# Neural-network predictions (not simulated directly)

We ran ML-HSE06 hybrid DFT on a Cu-site vacancy (V_{Cu}) in Sn₄Cu₂O₇ (P2₁/c) (remark: further charges may be stable) and found that its donor level (0/+) above E_v is 0.09 eV.